Machine-learning estimates, not calculations

SiC (P63mc), Mg hopping via vacancies, 4H, on Si's site, paired with a vacancy of Si, charge +2 by ML-predicted r2SCAN → activation energy for migration 4.64 eV
wurtzite AlN, Sr_Al–V_Al complex in the -4 charge state by ML-predicted r2SCAN → rate-limiting migration barrier 2.97 eV
TiO2 (P42/mnm), Ni migration by the vacancy mechanism, rutile, on Ti's site, paired with a vacancy of Ti, charge -2 by ML-r2SCAN → energy barrier for diffusion (excluding formation) 2.09 eV
orthorhombic YF3, W atom at an interstitial site carrying total charge +6 by ML-estimated r2SCAN → migration barrier 2.64 eV